Learned estimates of DFT results for possibly hypothetical materials

ML-r²SCAN+rVV10 run on C8H8Cl2O4As [P-1, #2] finished: hole effective mass mh* = 6.4 m₀
ML-r²SCAN+rVV10 run on NpOBr [R-3m, #166] finished: hole effective mass mh* = 11.1 m₀
ML-r²SCAN+rVV10 run on C13H22B2N2Zn [P-1, #2] finished: hole effective mass mh* = 8.0 m₀
ML-r²SCAN+U run on CaBi3Mn3CrO12 [R3, #146] finished: hole effective mass mh* = 1.80 m₀
ML-r²SCAN+rVV10 run on BiInS3 [P21] finished: hole effective mass mh* = 1.40 m₀
ML-r²SCAN+rVV10 run on Li4Ag2Hg3Br3Cl9 [I-4m2, #119] finished: hole effective mass mh* = 2.85 m₀
ML-DFT-r2SCAN run on SrBiF7 [P21/m] finished: hole effective mass mh* = 8.0 m₀
ML-DFT-r2SCAN run on Pb2MnHfS5 [Cmc21, #36] finished: hole effective mass mh* = 2.06 m₀
ML-DFT-r2SCAN run on SnSi2O6 [C2/c, #15] finished: hole effective mass mh* = 4.0 m₀
ML-DFT-r2SCAN run on Na2Ti3GeP2O14 [P4/nmm] finished: hole effective mass mh* = 3.5 m₀
ML-DFT-r2SCAN run on HfThO4 [Cmc21, #36] finished: hole effective mass mh* = 2.36 m₀
ML-r²SCAN+rVV10 run on CsTlIn2Br8 [I-4] finished: hole effective mass mh* = 4.5 m₀
ML-r²SCAN+rVV10 run on K2Nb3IBr15 [P1, #1] finished: hole effective mass mh* = 11.7 m₀
ML-DFT-r2SCAN run on BeSi2C2 [P3m1, #156] finished: hole effective mass mh* = 0.53 m₀
ML-r²SCAN+rVV10 run on Rb2NpCl6 [Fm-3m, #225] finished: hole effective mass mh* = 11.6 m₀
ML-DFT-r2SCAN run on Li2Mg30Zn8O39 [P212121, #19] finished: hole effective mass mh* = 3.06 m₀